ML-DFT (r2SCAN) predicts that a dilute Al solute in W (tungsten) has a heat of solution with respect to the pure elemental solute of 0.02 eV.
ML-DFT (r2SCAN) predicts that Ti3SiC in Cmcm has an E_form of -0.86 eV atom⁻¹.
ML-DFT (r2SCAN) gives Fe3Zn3B in Pm a predicted energy band gap of 0.00 eV.
ML-HSE06 on a learned potential's paths predicts that diffusion of interstitial S in cubic Mg4TeS3 in P-43m (path: the easiest) has a migration barrier E_m of 0.69 eV.